Machine-learning estimates, not calculations

Within ML-estimated r²SCAN+rVV10, cubic YH2(111) deposited on orthorhombic Cu2GeTe3(101) is found to have a work of separation of 1.28 J m-2. Within ML-estimated r²SCAN+rVV10, hexagonal TaB2(10-11) deposited on tetragonal FePt(101) is found to have a work of separation of 3.28 J m-2. TiSi2(010) (Cmcm) deposited on L10 MnPt(001) was studied in ML-estimated r²SCAN+rVV10, where its work of separation equals 3.47 J m-2. Within ML-estimated r²SCAN+rVV10, bcc Ta(110) deposited on pyrite-type RuSe2(100) (remark: this method failed a lab check: work of separation) is found to have a work of separation of 3.3 J m-2. Within ML-estimated r²SCAN+rVV10, orthorhombic ScGe(010) deposited on cubic InP(110) (remark: this method failed a lab check: work of separation) is found to have a work of separation of 1.46 J m-2. rhombohedral NiS(02-21) deposited on tetragonal Hf2Si(001) was studied in ML-estimated r²SCAN+rVV10, where its work of separation equals 4.24 J m-2. L21 Co2FeAl(110) deposited on orthorhombic CrSBr(001) was studied in ML-estimated r²SCAN+rVV10 (remark: this method failed a lab check: work of separation), where its work of separation equals 0.29 J m-2. Within ML-estimated r²SCAN+rVV10, a film of Zr(0001) on TiSi2(111) (C49 structure) (remark: this method has passed no lab check, and failed one on pairs that react) is found to have a work of separation of 3.9 J m-2.